Surrogate-model predictions for real and hypothetical materials

[ML-r²SCAN] amorphous 68.4SiO₂-25Al₂O₃-6.6Y₂O₃ (mol%) (remark: a learned potential made the glass): predicted electronic band gap taking tail states into account = 4.59 eV
[ML-r2SCAN+U+rVV10] BeBaO₂ (C2/m, no. 12): shear elastic modulus = 30.3 GPa
[ML-HSE06] Hg₂SiO₄ (Imma, no. 74), F incorporated on the O sublattice (remark: further charges may be stable): transition level ε(+/0) measured from the VBM = 1.81 eV
[ML-r²SCAN] amorphous Si67La27Ti6 oxide (remark: a learned potential made the glass): static relative permittivity εr = 9.3
[ML-HSE06] a-Ge₆₁Se₃₉ (remark: a learned potential made the glass): predicted Eg (without band tails) = 1.59 eV
[ML-HSE06] BaCrP₂O₇ (P1̄, no. 2), (010) facet, from the bulk band edges: valence band maximum below the vacuum level = 5.57 eV
[ML-r2SCAN+U+rVV10] Cs₂CrPu₃O₁₂ (C2/m, no. 12): formation energy = -2.48 eV atom⁻¹
[ML-r²SCAN] WSb₂O₆ (P2₁, no. 4): static relative permittivity = 31.8
[ML-r²SCAN] Sr₃Ca₃In₅Ga₃Te₁₂S₃ (P2₁2₁2₁, no. 19), temperature: 300: r2SCAN-BTE orientationally averaged lattice thermal conductivity at 300 K in the isotopically pure limit = 0.51 W/m-K
[ML-r2SCAN with hybrid band edges] 4H-SiC covered by a-Al₀.₉In₀.₁O₁.₅ (remark: a learned potential made the glass; this method failed a lab check): ΔEc (Al₀.₉In₀.₁O₁.₅ relative to 4H-SiC) = 0.00 eV
[ML-HSE06] ZnSe2 (Pa-3): predicted electronic band gap = 1.64 eV
[ML-r²SCAN] RbK2OBr (P4/mmm), (113) surface, from the bulk band edges: valence band maximum below the vacuum level = 2.13 eV
[ML-HSE06+SOC] MgS0.5625Se0.4375/GaAs on InP(001) (remark: this method failed a lab check): barrier height for holes going from MgS₀.₅₆₂₅Se₀.₄₃₇₅ to GaAs = -2.11 eV
[ML-r²SCAN] Co₂NiPd (P4/nmm, no. 129): formation energy = 0.01 eV atom⁻¹
[ML-r2SCAN+rVV10] Tl3BiSb2Se6 (C2/m): electron effective mass m* = 0.153 m0
[ML-DD-RSH-CAM] TlLuTe₂ (R3̄m, no. 166), Zr incorporated on the Lu sublattice (remark: further charges may be stable): transition level ε(0/−) measured from the VBM = 0.73 eV
[ML-r²SCAN] RbAgTe (Pmma, no. 51), (001) facet, from the bulk band edges: valence band maximum below the vacuum level = 3.48 eV
[ML-r2SCAN+rVV10] TbMg₄CuTe₅Se (I4̄2m, no. 121), (102) facet (remark: 4f levels left out): valence band maximum below the vacuum level = 5.29 eV
[ML-r2SCAN with HSE06 band edges] Dy₂(HPO₃)₃·H₂O (P2₁/c, no. 14), H vacancy (remark: further charges may be stable; 4f levels left out): transition level ε(+/0) measured from the VBM = 2.76 eV
[ML-PBEsol] Ba₂Y₃HfP₄Pt₅ (P3̄m1, no. 164): bulk resistivity at room temperature = 36.6 μΩ·cm
[ML-HSE06] FeInIr2O8 (C2): predicted electronic band gap = 0.55 eV
[ML-r²SCAN] Ta2Co on Si(110): interface energy = 0.26 J m-2
[an ML model of the study of a defect (r2SCAN+rVV10, against HSE06's band edges)] anti-K2NiF4-type Ca₄Bi₂O, Mn incorporated on the Ca sublattice (remark: further charges may be stable): defect formation energy (DFE) with EF at the center of the band gap, under defect-favoring growth conditions = 0.63 eV
[ML-r²SCAN] amorphous W₆₈Al₃₂ alloy (remark: a learned potential made the glass): volumetric mass density = 14.09 g cm⁻³
[ML-r2SCAN+rVV10 with HSE06 band edges] Mg₂CdS₃ (Cmc2₁, no. 36), Fe incorporated on the Mg sublattice (remark: further charges may be stable): transition level ε(+/0) measured from the VBM = 1.58 eV
[ML-r2SCAN with HSE06 band edges] CuPt₂S₄ (P2/m, no. 10), N incorporated on the S sublattice (remark: further charges may be stable): transition level ε(0/−) measured from the VBM = 0.12 eV
[ML-r²SCAN] Sr₂La₃Al₄GePd₇ (Pmm2, no. 25): formation energy = -0.84 eV atom⁻¹
[ML-HSE06] magnesium molybdate (MgMoO₄) (C2/m, no. 12): static relative permittivity = 7.3
[ML-r2SCAN with HSE06 band edges] Rb3IrH6 (Fm-3m), Rb vacancy (remark: further charges may be stable): transition level ε(0/−) measured from the VBM = 1.70 eV
[ML-HSE06] Fr₂K₄Co₂O₅ (P4₂/mnm, no. 136), (100) facet, from the bulk band edges: valence band maximum below the vacuum level = 2.69 eV
[ML-HSE06] BaCaTe₂ (P6₃/mmc, no. 194), Sb incorporated on the Te sublattice (remark: further charges may be stable): transition level ε(0/−) measured from the VBM = 0.77 eV
[ML-r²SCAN] HfZrPdAu (P4mm): bulk modulus K = 151 GPa